At the ML-r2SCAN level, an Ag₃Sn contact to zinc oxide (0001̄) shows a γ_int of 0.9 J/m^2.